Learned estimates of DFT results for real and hypothetical materials (not first-principles results):

compound  space group  method  E_coh [eV per atom]
K5Pt2H2W4O12ICl4  Cm  ML-r2SCAN meta-GGA  5.01
Zr2As2Te  Immm  ML-r²SCAN+rVV10  5.30
Bi4Mg17Sr3O30  P21/c  ML-r2SCAN meta-GGA  4.85
Al2ZnCu2  R-3m  ML-r2SCAN meta-GGA  3.39
Al4YN5  P-1  ML-r2SCAN meta-GGA  5.76
AgSrSi2  Pmm2  ML-r2SCAN meta-GGA  3.83
Ga4Tl2Ge3S14  P3m1  ML-r²SCAN+rVV10  3.65
Rh3Zn2P  P4132  ML-r2SCAN meta-GGA  4.35